ML-DFT-r2SCAN gives MgCaTi2O6 (space group Pmc21) (300 K) a κL (isotopically pure) of 4 W/(m·K). ML-r2SCAN+U gives Bi2(SeO4)3 (space group R-3) (300 K) a κL (isotopically pure) of 0.7 W/(m·K). ML-r2SCAN+U gives Zr2Ti4Mn3GeAs2O18 (space group C2/c) (300 K) a κL (isotopically pure) of 3.2 W/(m·K). ML-r2SCAN+rVV10 gives MgBeAlAgTe6Se (space group Pc) (temperature: 300) an average LTC at 300 K excluding isotope scattering, from r2SCAN Boltzmann transport calculations of 1.2 W/(m·K).